Surrogate-model predictions

Formula, Space group, Case, Functional, E_B (neutral) [eV]
monoclinic HfO2, P21/c, As on the O site paired with a missing O atom, estimated HSE06, 2.88